ML-HSE06 gives the (112) surface of Ag5 N1 O4 Te1 in P4/nmm, no. 129 (from the bulk band edges) a valence band maximum below the vacuum level of 5.61 eV.
ML-HSE06 gives the (331) surface of Tl2TaCl6 in Fm-3m (from the bulk band edges) a valence band maximum below the vacuum level of 5.41 eV.
ML-r2SCAN predicts that the (201) surface of YCoO3 in Cc (from the bulk band edges) has a valence band maximum below the vacuum level of 5.63 eV.
ML-r2SCAN gives the (120) surface of Ag1 In1 Te2 in Pna21, no. 33 (from the bulk band edges) a valence band maximum below the vacuum level of 5.13 eV.